Estimates for ideal, clean interfaces

ZnSe(110)/Ca3SiO(100) was studied in estimated r²SCAN+rVV10, where its work of separation equals 1.07 J/m².
CaAg(111)/Sr2Ge(100) was studied in estimated r²SCAN+rVV10 (remark: this method failed a lab check: work of separation), where its work of separation equals 0.89 J/m².